ML-r2SCAN with HSE06 band edges gives the Ti self-interstitial in TiWO₅ (space group P2₁/c, monoclinic) (remark: further charges may be stable) a (+1/0) thermodynamic transition level above the valence band edge of 3.36 eV.
ML-DD-RSH-CAM predicts that N at the O position in YSe₂BiO₉ (space group C2/c, monoclinic) (remark: further charges may be stable) has a (+1/0) thermodynamic transition level above the valence band edge of 2.76 eV.
ML-HSE06 gives a N monovacancy in ZnGa₂TiN₄ (space group I4̄2m, tetragonal) (remark: further charges may be stable) a (+1/0) thermodynamic transition level above the valence band edge of 2.56 eV.
ML-DD-RSH-CAM predicts that an O monovacancy in silver(I) orthoborate (space group R3̄c, rhombohedral) (remark: further charges may be stable) has a (+1/0) thermodynamic transition level above the valence band edge of 1.64 eV.
ML-HSE06 gives H at an interstitial site in ordered Mg₀.₅Cd₀.₅Se (space group P3m1, trigonal) (remark: further charges may be stable) a (+1/0) thermodynamic transition level above the valence band edge of 1.78 eV.
ML-HSE06 predicts that F at the O position in burnt lime (space group Fm3̄m, cubic) (remark: further charges may be stable) has a (+1/0) thermodynamic transition level above the valence band edge of 5.35 eV.
ML-HSE06 predicts that W at the Sb position in TaRuSb (space group F4̄3m, cubic) (remark: further charges may be stable) has a (+1/0) thermodynamic transition level above the valence band edge of 0.73 eV.
ML-r2SCAN with HSE06 band edges gives N at the O position in LiCuAl₂O₄ (space group I4̄, tetragonal) (remark: further charges may be stable) a (+1/0) thermodynamic transition level above the valence band edge of 0.39 eV.
ML-r2SCAN+rVV10 with HSE06 band edges gives an Al monovacancy in magnesium thioaluminate (space group I4̄, tetragonal) (remark: further charges may be stable) a (+1/0) thermodynamic transition level above the valence band edge of 1.48 eV.
ML-HSE06 predicts that Sr at the Ag position in silver thioaluminate (space group I4̄2d, tetragonal) (remark: further charges may be stable) has a (+1/0) thermodynamic transition level above the valence band edge of 3.15 eV.
ML-r2SCAN with HSE06 band edges gives Al on Te's site in Al4SbSiTe3 (space group C2/m) (remark: further charges may be stable) a (+1/0) thermodynamic transition level above the valence band edge of 0.47 eV.
ML-HSE06 gives the O self-interstitial in ordered Hf₀.₈₇₅Ti₀.₁₂₅O₂ (space group P1, triclinic) (remark: further charges may be stable) a (+1/0) thermodynamic transition level above the valence band edge of 1.07 eV.
ML-r2SCAN with HSE06 band edges predicts that N vacancy in C6H11NO4 (space group C2) (remark: further charges may be stable) has a (+1/0) thermodynamic transition level above the valence band edge of 1.62 eV.
ML-HSE06 predicts that the Ge self-interstitial in zinc germanium diarsenide (space group I4̄2d, tetragonal) (remark: further charges may be stable) has a (+1/0) thermodynamic transition level above the valence band edge of 0.80 eV.
ML-r2SCAN with HSE06 band edges predicts that Dy at the K position in K₃AuSn₄ (space group Pmmn, orthorhombic) (remark: further charges may be stable; 4f levels left out) has a (+1/0) thermodynamic transition level above the valence band edge of 0.77 eV.
ML-r2SCAN+rVV10 with HSE06 band edges predicts that O at the As position in ordered GaAs₀.₅P₀.₅ (space group P4̄m2, tetragonal) (remark: further charges may be stable) has a (+1/0) thermodynamic transition level above the valence band edge of 1.02 eV.